# Surrogate-model predictions

Task: estimate the ML-r2SCAN result for Sr3Lu3Cu3Sn7W4 (Immm).
Answer: elastic constant (C11) 159 GPa

Task: estimate the ML-r2SCAN+rVV10 result for Cu2HgSiO2Se2 (No. 5).
Answer: predicted least direct gap slope with log volume -1.90 eV

Task: estimate the ML-r2SCAN result for TiWB4 (No. 71).
Answer: resistivity times mean free path 8.1 ×10⁻¹⁶ Ω m²

Q: What does ML-r2SCAN+rVV10 give for Mn3Se2I2 (No. 166)?
A: The net moment is 0.000 μB/atom.